Learned estimates of DFT results for possibly hypothetical materials (not first-principles results).

Al2S3 (space group Cc), Pt on Al's site, in the growth that favours it most | ML-r²SCAN with HSE06 band edges (remark: further charges may be stable) | E_form (EF at midgap): 1.59 eV